## monoclinic ZrTe3(001)/cubic CdTe(100) interface
ML-r²SCAN+rVV10 results
remark: this method failed a lab check
interface separation energy: 0.26 J/m2

## Ga3PTe3 (Cc, no. 9)
ML-r²SCAN results
average lattice thermal conductivity κ_L at room temperature without isotope scattering (Boltzmann transport equation, r2SCAN): 5.2 W/m-K

## CoYO2 (P63/mmc, no. 194), neutral oxygen monovacancy, O-rich conditions
ML-r²SCAN results
formation enthalpy: 5.50 eV

## Al3La6O13 (Imm2, no. 44)
ML-HSE results
predicted electronic band gap: 0.34 eV